Estimates, from a fitted model

Table. ML-estimated thermal conductivity [W/m·K].
KTaO0.6Te2.4 = 0.74
RhSbY = 10.1
In10Se13 = 3.58
B3Ba4ErO10 = 1.57
Ba2Cd2Hf3P5 = 3.71
Ga5La3O12 = 4.62
Ca0.97Ba0.03IrSb = 6.3
BaFFeS3Sr = 1.38
BiNaSi2 (R-3m, rhombohedral) = 4.01
As6In2Sb2Sn3Zn3 = 2.26
As7Pd12Y2 = 6.4
BaCdO4Si = 2.10
ZnAgAs = 1.57
Cl9Cr2Na3 = 1.27
Mg2OSe = 5.6
CsCd2Cl5 = 0.69